Machine-learning estimates, not calculations

α-Al2O3, complex of S at an O site and a Cr atom at an interstitial site
functional: ML-predicted HSE06
remark: shallow levels aren't counted
location of ε(0/-1) above the valence band edge: 7.39 eV

ZB GaAs, substitutional Si on the Ga site and one N atom in an interstitial position on neighbouring sites
functional: estimated HSE06
remark: shallow levels aren't counted
+1/0 ionization level above the VBM: 0.14 eV

bixbyite In2O3 (Ia-3), F replacing an O atom paired with a C_i interstitial
functional: ML-estimated HSE06
remark: shallow levels aren't counted
(+5/+3) level measured from the valence band maximum: 1.29 eV

monoclinic HfO2, single Mn atom replacing Hf paired with the Si-on-Hf substitution at nearest-neighbour distance
functional: ML-predicted HSE06
remark: shallow levels aren't counted
ε(-1/-2) referenced to the valence band edge: 2.79 eV

β-Si3N4, one Ge atom in place of a host Si atom in the first coordination shell of an extra Mn atom between lattice sites
functional: ML-HSE06
remark: shallow levels aren't counted
0/-1 ionization level above the VBM: 4.02 eV

InGaZnO4 (P2/m), nearest-neighbor pair of a Be_i interstitial and Re replacing a Ga atom, an ordered alloy
functional: ML-predicted HSE06
remark: shallow levels aren't counted
position of the +4/+3 level above the VBM: 1.62 eV

Hf0.5Zr0.5O2 in hafnia's polar orthorhombic form, with Hf and Zr in alternate (001) planes, nearest-neighbour pair of the Ti_Zr substitutional defect and the Ca-on-Zr substitution
functional: ML-predicted HSE06
remark: shallow levels aren't counted
position of the -2/-3 level above the VBM: 4.22 eV

4H-SiC, nearest-neighbour configuration of a single As atom replacing Si and F occupying one Si site
functional: ML-HSE06
remark: shallow levels aren't counted
ε(+2/+1) − E_V: 1.47 eV

fluorite CeO2, Cu on Ce's site next to In on Ce's site
functional: ML-estimated HSE06
remark: shallow levels aren't counted
transition level for 0/-1 relative to the VBM: 0.97 eV

GaSb-I, single Mn interstitial paired with the K-on-Ga substitution at nearest-neighbour distance
functional: ML-HSE06
remark: shallow levels aren't counted
thermodynamic charge transition level (+1/0) from the valence band: 0.1 eV

rutile SnO2 (P42/mnm), Nb on Sn's site next to Si on Sn's site
functional: ML-estimated HSE06
remark: shallow levels aren't counted
ε(+2/+1) above the valence band maximum: 0.22 eV

zinc-blende GaP, Li_Ga-V_P pair
functional: surrogate HSE06
remark: shallow levels aren't counted
-2/-3 level, VBM-referenced: 2 eV

wurtzite GaN, nearest-neighbour configuration of the H interstitial and Si on the N sublattice
functional: ML-predicted HSE06
remark: shallow levels aren't counted
+1/0 ionization level above the VBM: 0.72 eV

rutile (TiO2), nearest-neighbor pair of interstitial chromium and zirconium at a titanium site
functional: estimated HSE06
remark: shallow levels aren't counted
thermodynamic charge transition level (+2/+1) from the valence band: 2.32 eV

hexagonal La2O3, Si-on-La substitution paired with W substituting for La at nearest-neighbour distance
functional: ML-HSE06
remark: shallow levels aren't counted
ε(+1/0) − E_V: 4.34 eV

Si-I, single Zn atom replacing Si in the first coordination shell of one Au atom in place of a host Si atom
functional: ML-HSE06
remark: shallow levels aren't counted
(0/-1) level measured from the valence band maximum: 0.38 eV

bulk 2H-WSe2, In-on-W substitution as a nearest neighbour of the Hf_W substitutional defect
functional: ML-HSE06
remark: shallow levels aren't counted
E(-2/-3) − E_VBM: 1.1 eV

rhombohedral perovskite LaAlO3, zirconium substituting for aluminum beside tin in place of one lanthanum atom
functional: ML-estimated HSE06
remark: shallow levels aren't counted
position of the +2/0 level above the VBM: 3.69 eV

zircon, ZrSiO4, B on Si's site next to interstitial Mn
functional: ML-HSE06
remark: shallow levels aren't counted
energy of the +2/+1 transition above the valence band top: 2.45 eV

bulk 2H-WS2, nearest-neighbor pair of a vacancy on the W site and substitutional Be on the W sublattice
functional: ML-HSE06
remark: shallow levels aren't counted
energy of the 0/-1 transition above the valence band top: 0.41 eV

monoclinic ZrO2 (P21/c), nearest-neighbour pair of Li substituting for Zr and Hf on the Zr sublattice
functional: ML-HSE06
remark: shallow levels aren't counted
transition level above valence band (0/-1): 1.08 eV

bixbyite Sc2O3, B_Sc-Be_i pair
functional: surrogate HSE06
remark: shallow levels aren't counted
0/-2 level, VBM-referenced: 5.26 eV

beta-Ga2O3 (C2/m), Ti replacing a Ga atom beside Mo on the Ga site
functional: ML-predicted HSE06
remark: shallow levels aren't counted
+3/+2 level, VBM-referenced: 1.69 eV

w-AlN, nearest-neighbor pair of substitutional chlorine on the nitrogen sublattice and a calcium atom occupying an aluminum site
functional: surrogate HSE06
remark: shallow levels aren't counted
transition level above valence band (0/-1): 5.29 eV

wurtzite ZnO, F on the O sublattice as a nearest neighbour of substitutional C on the O site
functional: estimated HSE06
remark: shallow levels aren't counted
+5/+3 ionization level above the VBM: 0.01 eV

diamond, nearest-neighbor pair of interstitial Fe and Si in place of one C atom
functional: estimated HSE06
remark: shallow levels aren't counted
thermodynamic charge transition level (0/-1) from the valence band: 4.51 eV

quartz-type GeO2, nearest-neighbor pair of a Se_O substitution and Na on the Ge site
functional: surrogate HSE06
remark: shallow levels aren't counted
transition level for +2/+1 relative to the VBM: 1.44 eV

zinc-blende InP, Mo_In-Sb_In complex
functional: ML-HSE06
remark: shallow levels aren't counted
+3/+2 ionization level above the VBM: 0.47 eV

quartz (SiO2) (P3221), Be on Si's site next to interstitial Cu
functional: ML-estimated HSE06
remark: shallow levels aren't counted
+1/0 level, VBM-referenced: 2.24 eV

2H-MoS2 (P63/mmc), complex of the N_S substitutional defect and one Mg atom in place of a host Mo atom at nearest-neighbour separation
functional: ML-HSE06
remark: shallow levels aren't counted
energy of the -1/-2 transition above the valence band top: 0.85 eV

sphalerite (ZnS), one Ba atom in place of a host Zn atom directly beside a single N interstitial
functional: ML-estimated HSE06
remark: shallow levels aren't counted
E(+2/+1) − E_VBM: 0.14 eV

sphalerite ZnSe, complex of an interstitial Ni atom and an extra Cu atom between lattice sites at nearest-neighbour separation
functional: ML-predicted HSE06
remark: shallow levels aren't counted
ε(+1/-1) − E_V: 2.28 eV